Q: What does ML-DFT (r2SCAN) give for Mg₂PtIrCa (P4/nmm)?
A: The visible light transmission (VLT) through a 10 nm film is 26.9 %.

Q: What does ML-DFT (r2SCAN) give for Pd₃Ag₅Ni₂Zn (I4̄3m)?
A: The visible light transmission (VLT) through a 10 nm film is 27.7 %.

Task: estimate the ML-r²SCAN+rVV10 result for CuAg₂SiTe₄ (I4̄).
Answer: visible light transmission (VLT) through a 10 nm film 68.1 %

Task: estimate the ML-DFT (r2SCAN) result for LaV6Sn6 (P6/mmm).
Answer: visible light transmission (VLT) through a 10 nm film 28.4 %